Formula & Theory & Remark & Effective work function [eV] \\
\hline
a-HfO2 with a Ta3Ni overlayer & ML-DFT (r2SCAN) & a learned potential made the glass; this method failed a lab check & 3.78 \\
a-ZrO2 with a FeMo overlayer & ML-DFT (r2SCAN) & a learned potential made the glass; this method failed a lab check & 4.11 \\
crystalline V3Pb on amorphous Al2O3 & ML-DFT (r2SCAN) & a learned potential made the glass; this method failed a lab check & 3.95 \\
a-Al2O3 with a crystalline MoTa overlayer, with 2 interfacial O atoms per nm² & ML-DFT (r2SCAN) & a learned potential made the glass; this method failed a lab check & 4.15 \\
a-Al2O3 with a crystalline Ti3Nb overlayer, with 2 interfacial O atoms per nm² & ML-DFT (r2SCAN) & a learned potential made the glass; this method failed a lab check & 3.74 \\
a-HfO2 with a crystalline RuW overlayer & ML-DFT (r2SCAN) & a learned potential made the glass; this method failed a lab check & 4.22 \\
GaY on amorphous SiO2 & ML-DFT (r2SCAN) & a learned potential made the glass; this method failed a lab check & 3.27 \\
a-ZrO2 with a crystalline CuRh overlayer & ML-DFT (r2SCAN) & a learned potential made the glass; this method failed a lab check & 4.70 \\